A machine-learned model estimated all of the following values to approximate the stated functional; they are not calculations or measurements. Some random noise has been added.

This section concerns a single Si atom replacing O in the first coordination shell of vanadium at an interstitial site in α-Al2O3, whose pair stabilization energy (energy saved by combining two neutral defects into a neutral complex) in ML-predicted HSE06 is 5.0 eV.
The ML-predicted HSE06 functional places the neutral-pair binding energy for the nearest-neighbour configuration of an added Ag atom on top of the layer and substitutional N on the Mo site in monolayer MoTe2 at 2.6 eV.
The ML-predicted r2SCAN+rVV10 data give the interfacial work of separation for Sn(100) on ZnO(10-10) (wurtzite structure) with 3.4 atoms/nm² of C between them (remark: this method failed a lab check: a work of adhesion's change between two substrates) as about 0.9 J/m2.
Method: ML-predicted HSE06; property: trap binding energy (last interstitial only, all species neutral, positive if trapped); structure: the complex formed when the Pd_i defect joins a cluster of two Sn substituted next to a vacancy in Ge (Fd-3m); value: 2.45 eV.
In the case of Si at a site normally held by Ge at the junction of Mo3Si and Ge(110) (remark: an idealized interface), the dopant segregation energy (positive if the dopant prefers the semiconductor interior to every interface site) from ML-predicted r2SCAN is -0.4 eV.
For Au on the Mg sublattice directly beside the Cr_i defect in rock-salt MgO (remark: all defects neutral), the pairwise binding energy expected from ML-predicted HSE06 is 6.12 eV.
According to ML-predicted HSE06, the binding energy (drop in energy from two distant neutral defects to one neutral pair) for Zr occupying one Ge site as a nearest neighbour of the Mn interstitial in SiGe, ordered as zinc blende (the real alloy is random) equals 1.2 eV.
For the dopant segregation energy for one Zr atom in an interstitial position at the plane of contact between NbGe2 and Si(110) (remark: an idealized interface), the ML-predicted r2SCAN value is about -2.9 eV.
[ML-predicted r2SCAN+rVV10] The relaxed film-substrate work of separation for W(110) on Ta-ended TaN(10-12) (tungsten carbide structure) with Al at 10.5 atoms per nm² trapped beneath the film (remark: this method has passed no lab check, and failed one on pairs that react) is 4.0 J/m2.
Going by ML-predicted HSE06, the trap binding energy (last interstitial only, all species neutral, positive if trapped) for the Nb_i defect added to a vacancy with two Ge on neighbouring lattice sites in silicon should be 2.6 eV.
At the ML-predicted HSE06 level, the neutral-state binding energy for substitutional H on the N site and interstitial O side by side in cubic BN is 6.54 eV.
Estimated energy of segregation (dopant at the optimal interface site minus dopant in the semiconductor) for the Pd2As/Si(001) heterointerface hosting an interstitial F atom (remark: an idealized interface) (ML-predicted r2SCAN): about -0.7 eV.
For the work of separation (relaxed, with the impurity staying on whichever surface gives the lower energy) of the Au(001)-on-rock salt-type TiN(001) interface carrying B at 0.80 monolayer coverage (remark: this method has passed no lab check, and failed one on pairs that react), ML-predicted r2SCAN+rVV10 yields about 1.9 J/m².
Within ML-predicted HSE06, the total cluster binding energy for a monovacancy with two Mg and one Zn substituted in its first shell in germanium (remark: all defects neutral) comes to 3.12 eV.
We report the ML-predicted r2SCAN work of separation for the interface between K(110) and Hf-ended HfB2(0001) (aluminium diboride structure) containing 6.3 atoms/nm² of Si (remark: not checked against measurements) as about 1.31 J/m2.
The short answer is that the ML-predicted r2SCAN segregation energy per dopant atom for the Er5Si3 (Mn5Si3 type)/Si(001) heterointerface hosting one Al atom in place of a host Si atom (remark: an idealized interface) is -1.4 eV.
For the interface segregation energy (referenced to the dopant inside the semiconductor, negative if the best interface site attracts it) of interstitial H at the plane of contact between Al and Si(111) (remark: an idealized interface), ML-predicted r2SCAN yields -0.72 eV.
